Surrogate-model predictions

- wurtzite beryllium oxide in P6₃mc, C-on-Be substitution paired with an As-on-Be substitution: ML-estimated HSE06 (remark: shallow levels aren't counted) transition level (4+/3+) below Ec 8.26 eV
- cubic indium phosphide in F4̄3m, Ti-on-In substitution paired with a Re-on-In substitution: ML-predicted HSE06 (remark: shallow levels aren't counted) double donor level (2+/1+) below Ec 0.71 eV
- C in Fd-3m, S on C's site next to Sb on C's site: ML-HSE06 (remark: shallow levels aren't counted) double donor level (2+/1+) below Ec 3.67 eV
- HfO2 in Pca21, I on O's site next to a vacancy of Hf: ML-predicted HSE06 (remark: shallow levels aren't counted) transition level (1+/1-) below Ec 4.14 eV
- monoclinic zirconia, S-on-O substitution paired with a C-on-O substitution: ML-HSE06 (remark: shallow levels aren't counted) transition level (0/2-) below Ec 1.61 eV
- 4H-silicon carbide, Cl interstitial paired with a P-on-Si substitution: estimated HSE06 (remark: shallow levels aren't counted) transition level (2+/0) below Ec 1.24 eV
- cubic Y2O3 in Ia-3, Sc on Y's site next to interstitial C: ML-predicted HSE06 (remark: shallow levels aren't counted) double acceptor level (1-/2-) below Ec 1.76 eV
- low quartz (silica), Si self-interstitial paired with a C-on-Si substitution: ML-HSE06 (remark: shallow levels aren't counted) double acceptor level (1-/2-) below Ec 0.68 eV
- zircon-type hafnium silicate, Cl interstitial paired with a Ge-on-Hf substitution: ML-estimated HSE06 (remark: shallow levels aren't counted) donor level (1+/0) below Ec 3.96 eV
- diamond cubic silicon, Li interstitial paired with a substitutional Ag dopant: estimated HSE06 (remark: shallow levels aren't counted) double acceptor level (1-/2-) below Ec 0.02 eV
- BN in F-43m, Nb on B's site next to interstitial Co: estimated HSE06 (remark: shallow levels aren't counted) donor level (1+/0) below Ec 1.75 eV